Cu3SbTe4 [I-42m, no. 121], neutral vacant Sb site
functional: ML-DFT-r2SCAN
change of the net moment by a vacancy: 0.001 μB

GeTiO4 [I41/a, no. 88], H at an interstitial site, optimal growth conditions for forming the defect
functional: ML-r2SCAN with HSE06 band edges
remark: further charges may be stable
formation energy with Fermi level at valence band top (charge 0): 1.69 eV